ZrPd2In7 (P-1, triclinic) by ML-r2SCAN → stiffness matrix element C11 124 GPa
In(TeO3)Ag (Immm, orthorhombic) by ML-r²SCAN+rVV10 → stiffness matrix element C11 124 GPa